Machine-learning estimates, not calculations

| Crystal | System | Functional | Remark | Result |
|---|---|---|---|---|
| cadmium(II) telluride | complex formed by cadmium-site silicon and cadmium-site tungsten | estimated HSE06 | shallow levels aren't counted | transition level above valence band (+3/+2) 0.5 eV |
| elemental silicon | complex formed by substitutional gold and substitutional palladium | estimated HSE06 | shallow levels aren't counted | transition level above valence band (+1/0) 0.33 eV |